Compound  Space group  Method  Spin polarisation P(EF) [%]
TaVSi (tantalum vanadium silicide)  P-62m, #189  ML-r²SCAN  2